a Rh3Ba gate electrode on a-ZrO2 was studied in ML-r2SCAN (remark: a learned potential made the glass), where its work of separation with slabs frozen at the interface geometry equals 1.97 J/m^2.
Within ML-r2SCAN, La2MnPdC [P4/mmm] is found to have a shear modulus G of 38.4 GPa.
Si substituting for Ga (SiGa) in GaAl3N4 [Cm] was studied in ML-r2SCAN with HSE06 band edges (remark: further charges may be stable), where its (+/0) thermodynamic transition level above the valence band edge equals 4.88 eV.
Within ML-r2SCAN, NiYS2 [P21/m] is found to have an estimated energy gap of 0.03 eV.